# Values estimated by a neural network for known or invented materials (not simulated directly)

ML-r2SCAN+rVV10 run on AgGaTe2 (103) [I-42d]/PbS (100) [Fm-3m] stack (remark: this method failed a lab check) finished: ideal work of separation (W_sep) = 0.40 J m-2
ML-r2SCAN+rVV10 run on PrMg (110) [Pm-3m]/MgAl2O4 (110) [Fd-3m] stack (remark: this method failed a lab check) finished: ideal work of separation (W_sep) = 1.78 J m-2
ML-r2SCAN+rVV10 run on Li2CeP2 (0001) [P-3m1]/MgF2 (100) [P4_2/mnm] stack (remark: this method failed a lab check) finished: ideal work of separation (W_sep) = 0.39 J m-2
ML-r2SCAN+rVV10 run on YAlO3 (100) [Pnma]/Ca4Sb2O (001) [I4/mmm] stack (remark: this method failed a lab check) finished: ideal work of separation (W_sep) = 0.94 J m-2
ML-r2SCAN+rVV10 run on P63/mmc Dy(10-10) on Pnma ScAlO3(001) (remark: this method failed a lab check) finished: ideal work of separation (W_sep) = 2.08 J m-2
ML-r2SCAN+rVV10 run on GeF2 (101) [P2_12_12_1]/NaF (100) [Fm-3m] stack (remark: this method failed a lab check) finished: ideal work of separation (W_sep) = 0.35 J m-2
ML-r2SCAN+rVV10 run on Ti3SiC2 (0001) [P6_3/mmc]/InP (100) [F-43m] stack (remark: this method failed a lab check) finished: ideal work of separation (W_sep) = 3.76 J m-2
ML-r2SCAN+rVV10 run on PbTe (100) [Fm-3m]/MoTe2 (0001) [P6_3/mmc] stack (remark: this method failed a lab check) finished: ideal work of separation (W_sep) = 0.36 J m-2
ML-r2SCAN+rVV10 run on CdS (100) [F-43m]/W2C (101) [Pbcn] stack (remark: this method failed a lab check) finished: ideal work of separation (W_sep) = 2.93 J m-2
ML-r2SCAN+rVV10 run on Pm-3m NiAl(110) on R-3m GaGeTe(0001) (remark: this method failed a lab check) finished: ideal work of separation (W_sep) = 0.43 J m-2
ML-r2SCAN+rVV10 run on AlGa3N4 (010) [Cm] [wurtzite (11-20)]/TeO3 (01-12) [R-3c] stack (remark: this method failed a lab check) finished: ideal work of separation (W_sep) = 2.42 J m-2
ML-r2SCAN+rVV10 run on Ta (110) [Im-3m]/TmOI (001) [P4/nmm] stack, coincidence cell 2 (remark: this method failed a lab check) finished: ideal work of separation (W_sep) = 0.41 J m-2